Predictions of a model fitted to DFT for materials that may not exist (not calculations)

## Ca3Ga2Ge4O14 in P321
ML-HSE06 results
total (electronic + ionic) dielectric constant: 18

## ZnNi2F6 in P-31m
ML-r2SCAN+U and HSE06 results
total (electronic + ionic) dielectric constant: 6.1

## CuMnPS in Pca2_1
ML-r2SCANh results
total (electronic + ionic) dielectric constant: 16

## Sr2Ga4SiO10 in C2
ML-r2SCAN+rVV10 results
total (electronic + ionic) dielectric constant: 11

## Na3MgGa3HgS8 in P3_221
ML-r2SCAN+rVV10 results
total (electronic + ionic) dielectric constant: 12

## Ba7PbO8 in P21/m
ML-r2SCAN results
total (electronic + ionic) dielectric constant: 39

## ErInO3 in P63cm
ML-r2SCANh results
total (electronic + ionic) dielectric constant: 12

## gaudefroyite (Ca4Mn3O3(BO3)3(CO3))
ML-r2SCAN+U and HSE06 results
total (electronic + ionic) dielectric constant: 10

## SnMoO4 in I4_1md
ML-r2SCAN+U and HSE06 results
total (electronic + ionic) dielectric constant: 17

## NaPb2Br5 in C2/c
ML-r2SCAN and r2SCAN+rVV10 results
total (electronic + ionic) dielectric constant: 30

## Ag2MnCaO4 in Pmn2_1
ML-r2SCAN and PBEsol+U results
total (electronic + ionic) dielectric constant: 13

## Ga4SiSb2Se2 in I-42m
ML-r2SCAN and r2SCAN+rVV10 results
total (electronic + ionic) dielectric constant: 14

## Fe4CoGeMo2P3O20 in C2/m
ML-r2SCAN+U, with HSE06's ε∞ results
total (electronic + ionic) dielectric constant: 11

## K2CuCl4 in P1
ML-r2SCAN+rVV10 and HSE06 results
total (electronic + ionic) dielectric constant: 5.9

## NaScPt2O6 in P2_1/m
ML-PBE0 results
total (electronic + ionic) dielectric constant: 11

## CaGaAlSe4 in P4/nbm
ML-r2SCAN and r2SCAN+rVV10 results
total (electronic + ionic) dielectric constant: 11

## Ra5Ta4O15 in P-3m1
ML-r2SCAN results
total (electronic + ionic) dielectric constant: 41

## cesium hexafluoroantimonate in R-3
ML-r2SCAN results
total (electronic + ionic) dielectric constant: 4.8

## LaBO3 in R-3c
ML-r2SCAN+U and HSE06 results
total (electronic + ionic) dielectric constant: 17

## chalcopyrite BeGeP2
ML-r2SCAN results
total (electronic + ionic) dielectric constant: 11

## BiMgSbO6 in P4_2nm
ML-r2SCAN, with HSE06's ε∞ results
total (electronic + ionic) dielectric constant: 11

## LaYAg2O4 in Pnma
ML-r2SCANh results
total (electronic + ionic) dielectric constant: 12

## cobalt phosphate in P2_1/c
ML-r2SCAN+U and HSE06 results
total (electronic + ionic) dielectric constant: 7

## TmCuMo2O8 in C2/c
ML-r2SCAN0 results
total (electronic + ionic) dielectric constant: 17

## SrCaBeBi2 in I-42m
ML-r2SCAN and r2SCAN+rVV10 results
total (electronic + ionic) dielectric constant: 21

## Bi2SbAs2Se10S in P-1
ML-r2SCAN+rVV10 results
total (electronic + ionic) dielectric constant: 25

## K6In5Si8Sn5AsP10 in P-1
ML-r2SCAN+rVV10 results
total (electronic + ionic) dielectric constant: 13

## Bi3TaO7 in Cmcm
ML-r2SCAN results
total (electronic + ionic) dielectric constant: 141

## NaDyNiWO6 in P2_1
ML-r2SCAN+U and HSE06 results
total (electronic + ionic) dielectric constant: 16

## Na2PbO3 in Cmc21
ML-r2SCAN results
total (electronic + ionic) dielectric constant: 8

## Ba4Sn11OsO16 in P1
ML-r2SCAN results
total (electronic + ionic) dielectric constant: 17

## Ba3Y2O6 in Pbam
ML-r2SCAN results
total (electronic + ionic) dielectric constant: 21